Machine-learning estimates

Within ML-r2SCAN+rVV10, bilayer ReSeS (remark: this method failed a lab check) is found to have a work of separation W$_{sep}$ of 0.33 J/m².

Within ML-r2SCAN+rVV10, bilayer NaW2O2Br6 (remark: this method failed a lab check) is found to have a work of separation W$_{sep}$ of 0.24 J/m².

bilayer SnBi2Se2S2 was studied in ML-r2SCAN+rVV10 (remark: this method failed a lab check), where its work of separation W$_{sep}$ equals 0.29 J/m².

Within ML-r2SCAN+rVV10, BL CrLi$_{2}$S$_{4}$ (remark: this method failed a lab check) is found to have a work of separation W$_{sep}$ of 0.26 J/m².